Values estimated by a neural network for real and hypothetical materials (not first-principles results):

Task: estimate the ML-r2SCAN+rVV10 result for magnesium diboride (10-11) [P6/mmm] on beryllium oxide (10-10) [P63mc] (remark: this method failed a lab check).
Answer: separation work 0.96 J m-2

Q: What does ML-r2SCAN+rVV10 give for Im-3m Fe(100) on C2/c Y2SiO5(20-1) (remark: this method failed a lab check)?
A: The separation work is 1.24 J m-2.

Task: estimate the ML-r²SCAN result for a-Co76B17Zr7 (remark: a learned potential made the glass; the modulus is about 15% above a fully relaxed glass's).
Answer: Young's modulus (Y) 166 GPa

Task: estimate the ML-r²SCAN result for c-BN (110) with a MoNi3 overlayer.
Answer: interface energy 3.96 J m-2